ML-r2SCAN+rVV10 predicts that rhombohedral Sr4Li8Sn3PbCl24 (R3) has an average electron effective mass of 2.06 m_0. ML-r2SCAN+U+rVV10 gives rhombohedral Tl2Mn3Br6Cl2 (R-3m) an average electron effective mass of 1.24 m_0. ML-DFT-r2SCAN gives Ti and Sn on each other's sites in tetragonal Ru2TiSn (P4/mmm) (charge: 0) an antisite pair formation energy (nearby sites) of 0.60 eV. ML-r2SCAN+rVV10 gives monoclinic PrClF2 (P2_1/m) an E_f of -3.87 eV atom⁻¹.